# Output of a DFT surrogate (not calculations)

Task: estimate the ML-DFT (r2SCAN) result for Sr2ScInO5 (space group Cm).
Answer: mean electron effective mass 0.48 electron masses

Q: What does ML-r2SCAN+rVV10 with HSE06 band edges give for Fd-3m C(110) on F-43m ZnSe(110)?
A: The valence offset (film less substrate) is 0.40 eV.

Task: estimate the ML-HSE06 on a learned potential's paths result for Ba interstitial migration in Ba3Al2Sb4As6P2 (space group No. 62) (ion charge: 3, path: the easiest).
Answer: migration barrier 0.75 eV

Task: estimate the ML-r2SCANh result for CsPbCuAs2S5 (space group No. 2).
Answer: static dielectric constant 16.3